A machine-learned model estimated all of the following values to approximate the stated functional; they are not calculations or measurements. Some random noise has been added.

The separation energy per unit area (after relaxation, impurity kept on the side that minimizes the energy) that ML-predicted r2SCAN assigns to the Cr(110)/matlockite-type LaOBr(001) interface with 3.9 hydrogen atoms per square nanometre (remark: not checked against measurements) is 0.1 J/m².
The entry for matlockite-type LaOBr(001) coated with Cd(0001), with aluminum at a coverage of 0.12 ML at the boundary (remark: this method failed a lab check: a work of adhesion's change between two substrates) records the ML-predicted r2SCAN+rVV10 interfacial work of separation as 0.4 J/m².
For an interface holding 8.5 oxygen atoms per square nanometre between Pb(111) and scheelite-type HfGeO<sub>4</sub>(112) (remark: not checked against measurements), the ML-predicted r2SCAN impurity-modified work of separation is 0.62 J/m².
Note that the ML-predicted r2SCAN+rVV10 work of separation after relaxation for an overlayer of In(101) on Ta-terminated TaN(0001) (tungsten carbide type) with 13.5 atoms/nm² of fluorine at the buried interface (remark: this method has passed no lab check, and failed one on pairs that react) is 0.6 J/m².
For the relaxed separation energy per unit area for the Rh(001)-on-HfO<sub>2</sub>(-111) (baddeleyite type) interface carrying oxygen at a dose of 6.9e14 cm^-2 (remark: this method failed a lab check: a work of adhesion's change between two substrates), the ML-predicted r2SCAN+rVV10 value is about 1.6 J/m².
Turning to Ag(111) on ZrO2-terminated cubic perovskite-type BaZrO<sub>3</sub>(001) with nitrogen at 3.4 atoms per nm² between them (remark: this method failed a lab check: a work of adhesion's change between two substrates), the ML-predicted r2SCAN+rVV10 relaxed adhesion energy (work per area to split the interface, minimized over which surface keeps the impurity) amounts to 0.4 J/m².
Based on ML-predicted r2SCAN, the relaxed separation work for a film of Pd(111) on orthorhombic perovskite-type SrSnO<sub>3</sub>(001) with oxygen at 0.43 monolayer coverage at the interface (remark: not checked against measurements) is estimated at 0.8 J/m².
Method: ML-predicted r2SCAN+rVV10; property: work of separation after relaxation; structure: the Pd(111)/HfO<sub>2</sub>(111) (baddeleyite type) junction incorporating 4.1 atoms/nm² of chromium (remark: this method failed a lab check: a work of adhesion's change between two substrates); value: 1.6 J/m².
In the ML-predicted r2SCAN description of an overlayer of TiN(001) on N-terminated TaN(10-12) (tungsten carbide type) with nitrogen impurities at 1.4e15 cm⁻² at the buried interface (remark: not checked against measurements), the film-substrate work of separation (including relaxation, with the impurity remaining on the surface where it is more stable) is about 0.0 J/m².
The ML-predicted r2SCAN functional places the relaxed adhesion energy (work per area to split the interface, minimized over which surface keeps the impurity) for the Sn(100)/zircon-type ZrSiO<sub>4</sub>(100) junction incorporating chlorine at 11.4 atoms per nm² (remark: not checked against measurements) at 0.1 J/m².
In this work, the work of separation for Bi(0001) in contact with wurtzite-type AlN(10-10) across an interface containing 4.6e14 magnesium atoms per square centimetre (remark: not checked against measurements) at the ML-predicted r2SCAN level is 1.43 J/m².
The relaxed work of separation for an overlayer of Co(0001) on rock salt-type TiC(110) with 13.3 atoms/nm² of hydrogen at the buried interface (remark: not checked against measurements), according to ML-predicted r2SCAN, is about 3.3 J/m².
ML-predicted r2SCAN+rVV10 predicts the work of separation for the Al(111)/HfO<sub>2</sub>(001) (tetragonal zirconia type) junction incorporating an amount of fluorine equivalent to 3/4 ML (remark: this method failed a lab check: a work of adhesion's change between two substrates) to be 1.6 J/m².
